compound, space group, functional, Drude plasma frequency [eV]
Au5Pd6Sb, "Immm, orthorhombic", ML-r2SCAN meta-GGA, 4.87